At the ML-r²SCAN+rVV10 with HSE06 band edges level, the TlSbTe2(0001)/Gd3BiO3(20-1) heterojunction (remark: 4f levels left out) shows a valence band offset Ev(TlSbTe2) − Ev(Gd3BiO3) of -0.9 eV.

At the ML-r²SCAN+rVV10 with HSE06 band edges level, the PtP2(100)/ZnAs2(100) heterojunction shows a valence band offset Ev(PtP2) − Ev(ZnAs2) of -0.4 eV.

According to ML-r²SCAN+rVV10 with HSE06 band edges, the SiO2(101) [I-42d]/AgSbF6(100) heterojunction has a valence band offset Ev(SiO2) − Ev(AgSbF6) of -1.6 eV.

According to ML-r²SCAN+rVV10 with HSE06 band edges, the PbSe(110)/Bi2Al4O9(010) heterojunction has a valence band offset Ev(PbSe) − Ev(Bi2Al4O9) of 2.6 eV.

At the ML-r²SCAN+rVV10 with HSE06 band edges level, the NiF2(100)/monoclinic Ga2O3(100) heterojunction shows a valence band offset Ev(NiF2) − Ev(Ga2O3) of -0.2 eV.

According to ML-r²SCAN+rVV10 with HSE06 band edges, the BaSnO3(100)/SnTe(100) heterojunction has a valence band offset Ev(BaSnO3) − Ev(SnTe) of -3.2 eV.

According to ML-r²SCAN+rVV10 with HSE06 band edges, the Ba4Sb2O(001)/monoclinic Ga2O3(100) heterojunction has a valence band offset Ev(Ba4Sb2O) − Ev(Ga2O3) of 3.9 eV.

According to ML-r²SCAN+rVV10 with HSE06 band edges, R-3m Ca2AsI(10-14) on I-42d SiO2(001) has a valence band offset Ev(Ca2AsI) − Ev(SiO2) of 4.7 eV.

According to ML-r²SCAN+rVV10 with HSE06 band edges, the orthorhombic perovskite BaTiO3(100)/BaPdS2(110) heterojunction has a valence band offset Ev(BaTiO3) − Ev(BaPdS2) of -2.5 eV.

According to ML-r²SCAN+rVV10 with HSE06 band edges, the cubic HfO2(111)/GaAs(100) heterojunction has a valence band offset Ev(HfO2) − Ev(GaAs) of -3.7 eV.

According to ML-r²SCAN+rVV10 with HSE06 band edges, the Ca2V2O7(001)/TiO2(110) [P4_2/mnm] heterojunction, lattice match 2 has a valence band offset Ev(Ca2V2O7) − Ev(TiO2) of -0.7 eV.

At the ML-r²SCAN+rVV10 with HSE06 band edges level, the BaO2H2(001)/rhombohedral InSe(0001) heterojunction shows a valence band offset Ev(BaO2H2) − Ev(InSe) of -0.3 eV.

At the ML-r²SCAN+rVV10 with HSE06 band edges level, the ZnO(10-10)/BaSrTi2O6(110) [perovskite (100)] heterojunction shows a valence band offset Ev(ZnO) − Ev(BaSrTi2O6) of 0.2 eV.

According to ML-r²SCAN+rVV10 with HSE06 band edges, the MgF2(100)/RbYS2(10-14) heterojunction has a valence band offset Ev(MgF2) − Ev(RbYS2) of -5.3 eV.

At the ML-r²SCAN+rVV10 with HSE06 band edges level, P4/nmm BiOBr(001) on Cmc21 BaZnF4(010) shows a valence band offset Ev(BiOBr) − Ev(BaZnF4) of 1.3 eV.

According to ML-r²SCAN+rVV10 with HSE06 band edges, Ia-3 Y2O3(110) on F-43m CdSe(111)A has a valence band offset Ev(Y2O3) − Ev(CdSe) of -1.7 eV.

According to ML-r²SCAN+rVV10 with HSE06 band edges, Fm-3m RbH(100) on Pbcn CaNb2O6(100) has a valence band offset Ev(RbH) − Ev(CaNb2O6) of 1.9 eV.

According to ML-r²SCAN+rVV10 with HSE06 band edges, the Zn2SnO4(001) [spinel (100)]/Ag2SO4(011) heterojunction has a valence band offset Ev(Zn2SnO4) − Ev(Ag2SO4) of -0.1 eV.

According to ML-r²SCAN+rVV10 with HSE06 band edges, the OsP2(001)/SiC(111)B [F-43m] heterojunction has a valence band offset Ev(OsP2) − Ev(SiC) of 1.0 eV.

According to ML-r²SCAN+rVV10 with HSE06 band edges, R-3m Bi2Se3(0001) on R-3m Ba2NF(10-14) has a valence band offset Ev(Bi2Se3) − Ev(Ba2NF) of -0.6 eV.

According to ML-r²SCAN+rVV10 with HSE06 band edges, P-4m2 HgCdTe2(112) [zincblende (110)] on F-43m LiZnP(110) has a valence band offset Ev(HgCdTe2) − Ev(LiZnP) of -0.1 eV.

According to ML-r²SCAN+rVV10 with HSE06 band edges, the FeAs2(010)/Ba2BiSbO6(01-12) heterojunction has a valence band offset Ev(FeAs2) − Ev(Ba2BiSbO6) of 0.1 eV.

At the ML-r²SCAN+rVV10 with HSE06 band edges level, the MgO(100)/NbFeSb(110) heterojunction, lattice match 2 shows a valence band offset Ev(MgO) − Ev(NbFeSb) of -3.1 eV.

At the ML-r²SCAN+rVV10 with HSE06 band edges level, the hexagonal MoTe2(0001)/CuAlS2(101) heterojunction shows a valence band offset Ev(MoTe2) − Ev(CuAlS2) of 0.7 eV.